Estimates, from a fitted model

ML-estimated volume per atom [Å³ per atom]
Sr2V8SiRh4O30: 13.16
AsCO4Sr: 14.42
BaO8Rb2Sc3: 15.27
SrRhZn: 21.6
Na8NiO12Te3: 13.17
BaMgS2O6: 14.30
Cl2GaLa2: 28.5
MgOPPr: 18.61
NNaO4Rb: 15.29
H8C6O5F4: 9.93
BiSb: 33.1
Mo5Pr2Se18: 25.1
Fe0.9Co0.1: 11.85
GdB4ClO8: 12.08
Bi5Na3O12Tm2: 15.81
BaTiSiO5: 13.19
ClGd10N3O10: 15.63
V18Co5BCl10: 15.08
HoO4S: 12.68
FeInO2Se [Cmc21]: 15.62
K2NaVO4: 16.27
FeMg3Ni9Si5: 12.17
GaPbTb: 24.1
Br2DyIO2: 24.7